Machine-learning estimates for real and hypothetical materials (not calculations).

We ran ML-r²SCAN+rVV10 on Ta₆Be₆Sn₃Bi₂Te₅Pt₂ in P4/mmm and found that its energy of formation is -0.33 eV per atom.

We ran ML-r²SCAN+rVV10 on La(001) on W-ended W2B(001) (CuAl2 structure) (remark: this method failed a lab check) and found that its work of separation is 3.02 J/m².

When amorphous Si83Sr11Sb6 oxide is calculated with ML-DFT (r2SCAN) (remark: a learned potential made the glass), the static dielectric constant is 5.33.

We ran ML-DFT (r2SCAN) on AlTiTaN₄ in R-3m (300 K) and found that its isotopically pure lattice thermal conductivity is 9.6 W/(m K).